Pd [Fm-3m], dilute Zn solute / ML-r²SCAN / enthalpy of dissolution of the solute from its elemental form: -1.49 eV
HfMn3Sn4O16 [P-1] / ML-r²SCAN / modulus of rigidity (G): 108 GPa
MgTcC2 (10-10) [P63/mmc] / ML-r²SCAN / energy of chlorine adsorption with the regularized-restored SCAN (r²SCAN) functional: -2.10 eV
CdSb6O8I4 [P-1] / ML-r2SCAN+rVV10 / valence-band hole effective mass: 1.28 m_e
Ca2HfNbN4 [P2/m] / ML-r²SCAN / intraband plasma frequency: 4.22 eV
Mg3HgSe4 [Pmn21], Pt-for-Mg substitution / ML-r2SCAN+rVV10 with HSE06 band edges (remark: further charges may be stable) / charge-state transition level (0/−) referenced to the VBM: 1.82 eV
KTl2PaS4 [P2/m], temperature: 300 / ML-r2SCAN+rVV10 / mean κ_lat at 300 K with no phonon–isotope scattering (r2SCAN phonon BTE): 0.97 W/mK
C6H12V6O10Cd [P-1] / ML-r2SCAN+rVV10 / bulk modulus B0: 41.9 GPa
Cs3V2Ag3F16 [P2], F-on-vanadium antisite defect / ML-DD-RSH-CAM (remark: further charges may be stable) / charge-state transition level (0/−) referenced to the VBM: 2.06 eV
Fm-3m Pt(111) deposited on Cmc21 Si2N2O(110), coincidence cell 3 / ML-r2SCAN+rVV10 with HSE06 band edges (remark: this method failed a lab check) / n-type Schottky barrier: 4.58 eV
V2O5(001)–Os(0001) interface / ML-r2SCAN+rVV10 with HSE06 band edges / n-type Schottky barrier: 0.47 eV
BaPtSiH [P-6m2] / ML-r²SCAN / formation enthalpy: -0.76 eV/atom
ZrC on AlSb(110) / ML-r²SCAN / interfacial energy per unit area (γ_int): 0.79 J m-2
CuPS4 [P21/c] / ML-HSE / predicted energy band gap: 1.74 eV
K2NaYI6 [R3] / ML-r2SCAN+rVV10 / formation enthalpy: -1.60 eV/atom
glassy Zn20.7Sn14Ga6.6O58.7 / ML-r2SCAN+rVV10 (remark: a learned potential made the glass) / Young's modulus of elasticity: 112 GPa
P-3m1 Sb2Te(0001)/P3121 BaZnO2(10-10) interface / ML-r2SCAN+rVV10 (remark: this method failed a lab check) / ideal work of separation (W_sep): 0.69 J m-2
NaRa4Sc2B8O18Br3 [P42nm] / ML-DD-r2SCANH with spin-orbit coupling / predicted energy band gap: 6.92 eV
BiTiVO6 [P21212] / ML-HSE06 with spin-orbit coupling / predicted energy band gap: 3.36 eV
glassy arsenic-tellurium (31 at.% As and 69 at.% Te) / ML-r2SCAN+D3 (remark: a learned potential made the glass) / energy of formation: 0.12 eV/atom
EuNiH3 [Pm-3m] / ML-PBEsol+SOC / electrical resistivity at 300 K: 7.6 micro-ohm cm
Co(0001)/1L MoSi2N4 / ML-r2SCAN+rVV10 with HSE06 band edges (remark: this method failed a lab check) / n-type Schottky barrier: 0.40 eV
SrInZn [P63/mmc] / ML-r²SCAN / bulk modulus B0: 38.4 GPa
amorphous Te71Cu29 oxynitride with 62% N / ML-r2SCAN+rVV10 (remark: a learned potential made the glass) / Young's modulus of elasticity: 37.5 GPa